These calculated values have been blurred a little, so none is exact

According to approximate HSE06 hybrid DFT, Si on Ga's site next to Si on Ga's site in zinc-blende GaP in F-43m has a complex binding energy ((Si_Ga–Si_Ga)[2+] formed from Si_Ga[+] + Si_Ga[+], energy released on pairing) of -0.54 eV.